- amorphous Zr-Hf-O-N (cation ratio Zr:Hf = 65:35, N/(N+O) = 0.33): ML-r2SCAN+rVV10 (remark: a learned potential made the glass) Young's modulus 153 GPa
- amorphous magnesium zirconium oxide (Zr/(Mg+Zr) = 0.1): ML-r2SCAN+rVV10 (remark: a learned potential made the glass) Young's modulus 127 GPa
- Ni–Co–W–B glass (43 at.% Ni, 34 at.% Co, 16 at.% W and 7 at.% B): ML-r2SCAN (remark: a learned potential made the glass; the modulus is about 15% above a fully relaxed glass's) Young's modulus 158 GPa
- amorphous Al85Si15 oxynitride with 8% N: ML-r2SCAN+rVV10 (remark: a learned potential made the glass) Young's modulus 155 GPa
- amorphous Y-Hf-Si-O-N (cation ratio Y:Hf:Si = 58:34:8, N/(N+O) = 0.5): ML-r2SCAN+rVV10 (remark: a learned potential made the glass) Young's modulus 123 GPa
- amorphous Si74Cu21O5 at 2.441 g/cm³: ML-r2SCAN+rVV10 (remark: a learned potential made the glass) Young's modulus 117 GPa
- amorphous Ti49Zr25Hf20Nb6 oxide: ML-r2SCAN+rVV10 (remark: a learned potential made the glass) Young's modulus 130 GPa
- amorphous Y–Ti–Si–P (44 at.% Y, 13 at.% Ti, 19 at.% Si and 24 at.% P): ML-r2SCAN (remark: a learned potential made the glass; the modulus is about 15% above a fully relaxed glass's) Young's modulus 91 GPa